formula; symmetry; method; energy of cohesion [eV atom⁻¹]
Sc2NiRhB4; Amm2; ML-r2SCAN; 6.08